Compound  Symmetry  Case  Functional  Remark  Result
EuCuTeF  P4/nmm  -  ML-r2SCAN  -  shear modulus of elasticity 25 GPa
C6Te2F12  P21/c  -  ML-r²SCAN+rVV10  -  enthalpy of formation -1.3 eV atom⁻¹
BaRhAg  C2/m  (10-1) face  ML-r2SCAN  -  work function φ 2.7 eV
Mg2Au5Al  Pbam  -  ML-r2SCAN  -  enthalpy of formation -0.4 eV atom⁻¹
GaPb on amorphous Al2O3 with 2 O/nm² between them  -  -  ML-r2SCAN  a learned potential made the glass; this method failed a lab check  metal gate effective work function 4.5 eV
hafnium oxysulfide (HfOS)  P213  V(O)  ML-DD-RSH-CAM  further charges may be stable  E(+1/0) - E_VBM 2.5 eV
glassy GeTeSe (atomic ratio Ge:Te:Se = 27:24:49)  -  -  ML-r²SCAN with HSE06's shift  a learned potential made the glass; this method failed a lab check  estimated Tauc-plot optical bandgap 1.2 eV
LiGaF4  P21/c  -  ML-r2SCAN  without LO-TO splitting  highest-frequency Γ mode without LO–TO splitting 630 1/cm
ScTi5V6Mo18Ir9  P-3m1  -  ML-r2SCAN  -  enthalpy of formation -0.4 eV atom⁻¹
PbZrSe3  Pnma  V(Se)^{×}, Se-rich  ML-r2SCAN  -  formation enthalpy 2.6 eV
calcium hydride (CaH2)  Pnma  Rb(Ca), in the growth that favours it most  ML-r²SCAN with HSE06 band edges  further charges may be stable  energy of defect formation with the Fermi level at the gap centre 2.6 eV
Ba6RhTe2I3  C2/m  -  ML-r²SCAN+rVV10  -  estimated band gap 0.0 eV
glassy InTeSe (atomic ratio In:Te:Se = 9:26:65)  -  -  ML-r2SCAN  a learned potential made the glass  zero-frequency dielectric constant 21
InRhAu6  I4/mmm  -  ML-r2SCAN  -  shear modulus of elasticity 27 GPa
Co4BiAs  P63/mmc  (11-23) face  ML-r²SCAN+rVV10  -  surface formation energy 1.0 J/m^2
ScPd2P2  I4/mmm  (101) face  ML-r2SCAN  -  surface formation energy 1.0 J/m^2